Learned estimates of DFT results for known or invented materials

With ML-r2SCAN, we obtain for PdCuIr (space group P4/nmm) a daylight transmission at 10 nm thickness of 15.4 %.

With ML-r2SCAN with HSE06 band edges, we obtain for the point defect P_Se in monoclinic Cu2CdSnSe2S2 (space group C2) (remark: further charges may be stable) an E_CBM - E(0/-) of 0.61 eV.